{"formula": "H-In glass (41 at.% In, balance H, density 1.953 g/cm³)", "xc": "ML-r²SCAN+rVV10", "remark": "a learned potential made the glass", "E_form [eV per atom]": 0.1}
{"formula": "As-Zr-Se-Sb glass (30 at.% Zr, 22 at.% Se and 6 at.% Sb, balance As)", "xc": "ML-r²SCAN+rVV10", "remark": "a learned potential made the glass", "E_form [eV per atom]": -0.8}